Approximate values: calculated results with some random noise added.

Estimated E(impurity at interface) − E(impurity in bulk Ge) for Bi substituting for Ge or Si at the interface between Si0.5Ge0.5 and the Ge(001) substrate (impurity sheet density 1.55×10¹⁴ cm⁻²) (remark: the alloy is an ordered stand-in) (approximate r²SCAN): -0.05 eV.
[approximate HSE] The E(impurity at interface) − E(impurity in bulk Ge) for substitutional P on Ge or Si sites at the Ge/Si(110) interface (impurity sheet density 1.59×10¹⁴ cm⁻²) is about -0.03 eV.
[approximate r²SCAN] The E(impurity at interface) − E(impurity in bulk Ge) for substitutional Ga on Ge or Si sites at the Ge/Si0.25Ge0.75(001) interface (impurity sheet density 0.79×10¹⁴ cm⁻²) (remark: the alloy is an ordered stand-in) is about 0.1 eV.
Here the E(impurity at interface) − E(impurity in bulk Si) for interstitial O at the Si0.75Ge0.25/Si(110) interface (impurity sheet density 1.19×10¹⁴ cm⁻²) (remark: the alloy is an ordered stand-in) is given by approximate HSE as about -0.11 eV.
The approximate r²SCAN prediction for the E(impurity at interface) − E(impurity in bulk Si) of substitutional Be on Ge or Si sites at the Ge/Si(001) interface (impurity sheet density 0.84×10¹⁴ cm⁻²) is -1.2 eV.
The approximate r²SCAN value of the E(impurity at interface) − E(impurity in bulk Ge) for substitutional C on Ge or Si sites at the Ge/Si(001) interface (impurity sheet density 1.69×10¹⁴ cm⁻²) is -0.38 eV.
Approximate r²SCAN | Sn in place of Ge or Si at the interface of Ge on Si(110) (0.8×10¹⁴ per cm²) | E(impurity at interface) − E(impurity in bulk Si) | about -0.06 eV
Approximate HSE | substitutional Zn on the Al or Ga site at the Al0.25Ga0.75N/GaN(0001) heterointerface (impurity sheet density 2.85×10¹⁴ cm⁻²) | energy of segregation to the interface from within GaN | about 0.01 eV
In the case of substitutional Sn on Ge or Si sites at the Ge/Si(111) interface (impurity sheet density 0.65×10¹⁴ cm⁻²), the E(impurity at interface) − E(impurity in bulk Ge) from approximate r²SCAN is -0.14 eV.
